Calculated results with some random noise added

[approximate HSE06] monoclinic ZrO2 (P21/c), Ga_Zr-Ta_Zr complex (remark: the host may rearrange around Ga_Zr–Ta_Zr(+2)): E_C − ε(+2/+1) = 5.52 eV
[approximate HSE06] α-Al2O3, C_Al-F_O pair (remark: C_Al–F_O(-3) has rearranged away from the named sites; C_Al–F_O(-4) can rearrange into a lower defect; C_Al–F_O(-4) has rearranged away from the named sites; C_Al–F_O(-4) may not be converged; C_Al–F_O can rearrange into a lower defect): E_C − ε(-3/-4) = 1.2 eV
[approximate HSE06] w-AlN, Be_Al substitutional defect paired with Sc occupying one Al site at nearest-neighbour distance: transition level below conduction band (+1/0) = 5.39 eV